These calculated values have been blurred a little, so none is exact.

Using approximate DFT-HSE06, we find that the maximum saddle-point energy of jumps in which the solute moves for diffusion of the Cl_Te-v_Te complex in ZnTe (3+ charge state) (remark: The guest and the vacancy have formal charges of one sign, so they may repel, and be kept together only by the definition; The lowest form's or the saddle's largest moves, in the smaller cell and then in HSE06, add up to over 0.8 Å, so HSE06's value is less sure) is 0.20 eV.
Checked the approximate DFT-r2SCAN maximum saddle-point energy of jumps in which the solute moves for diffusion of the S_O-v_O complex in Al2O3 (C2/m, θ-phase, 2+ charge state) and got about 1.58 eV.
Approximate DFT-r2SCAN predicts the maximum saddle-point energy of jumps in which the solute moves for diffusion of the In_Zn-v_Zn complex in ZnSe (1- charge state) to be about 1.01 eV.
We consider diffusion of the Sn_Si-v_Si complex in SiC (F-43m, 3C, 1- charge state, unpaired electrons: 1) (remark: The final single points moved r2SCAN's barrier by -0.13 eV, so it depends on the k-points, or on which electronic state a run finds; At the lowest form or the saddle a carrier is only weakly bound, and spreads over much of the supercell), for which the approximate DFT-r2SCAN maximum saddle-point energy of jumps in which the solute moves is 2.97 eV.
For Cl migration by the vacancy mechanism in Y2O3 (Ia-3, bixbyite, on O's site, paired with a vacancy of O, charge +1) (remark: At the highest saddle the closed shell isn't the lowest electronic state; If the spin changes on the way, to 2 unpaired electrons, the barrier in r2SCAN could be as low as 2.29 eV), the maximum saddle-point energy of jumps in which the solute moves expected from approximate DFT-r2SCAN is 2.3 eV.
With approximate DFT-HSE06, the maximum saddle-point energy of jumps in which the solute moves for C migration by the vacancy mechanism in Sc2O3 (Ia-3, bixbyite, on O's site, paired with a vacancy of O, charge 0) is about 2.2 eV.
What does approximate DFT-r2SCAN give for the maximum saddle-point energy of jumps in which the solute moves of diffusion of the Au_Ta-v_Ta complex in Ta (Im-3m, bcc)? 1.63 eV.
Approximate DFT-HSE06 | diffusion of the Li_Be-v_Be complex in BeO (P6_3mc, wurtzite, 3- charge state) (remark: The guest and the vacancy have formal charges of one sign, so they may repel, and be kept together only by the definition) | maximum saddle-point energy of jumps in which the solute moves | 0.64 eV
When diffusion of the Cu_Ti-v_Ti complex in TiN is treated with approximate DFT-r2SCAN, the maximum saddle-point energy of jumps in which the solute moves is 0.1 eV.
The approximate DFT-HSE06 data give the maximum saddle-point energy of jumps in which the solute moves for F migration by the vacancy mechanism in Sc2O3 (Ia-3, bixbyite, on O's site, paired with a vacancy of O, charge +1) (remark: At the highest saddle the closed shell isn't the lowest electronic state) as about 2.54 eV.
Question: For diffusion of the Hf_Zr-v_Zr complex in ZrO2 (P2_1/c, monoclinic, 4- charge state), what is the maximum saddle-point energy of jumps in which the solute moves in approximate DFT-HSE06? Answer: about 2.10 eV.
We report the approximate DFT-r2SCAN maximum saddle-point energy of jumps in which the solute moves for diffusion of the P_Si-v_Si complex in SiC (P6_3mc, 4H, 1+ charge state) (remark: The program warned of excitonic_instability at the lowest form or on the highest hop, so an electronic state may not be the lowest; At the highest saddle the closed shell isn't the lowest electronic state; If the spin changes on the way, to 2 unpaired electrons, the barrier in r2SCAN could be as low as 5.53 eV; If the spin changes on the way, to 2 unpaired electrons, the barrier in HSE06 could be as low as 6.24 eV) as 6.40 eV.
The predicted maximum saddle-point energy of jumps in which the solute moves for Mo migration by the vacancy mechanism in Rh (Fm-3m, fcc, on Rh's site, paired with a vacancy of Rh), using approximate DFT-r2SCAN, is 1.81 eV.
Within the approximate DFT-r2SCAN approximation, the maximum saddle-point energy of jumps in which the solute moves for diffusion of the Te_As-v_As complex in AlAs (2+ charge state) (remark: The guest and the vacancy have formal charges of one sign, so they may repel, and be kept together only by the definition) takes the value 2.63 eV.
This section concerns diffusion of the N_S-v_S complex in ZnS (F-43m, zinc-blende, 1+ charge state), whose maximum saddle-point energy of jumps in which the solute moves in approximate DFT-r2SCAN is 3.0 eV.
The entry for diffusion of the Ti_Zn-v_Zn complex in ZnO (neutral charge state) records the approximate DFT-HSE06 maximum saddle-point energy of jumps in which the solute moves as 2.3 eV.
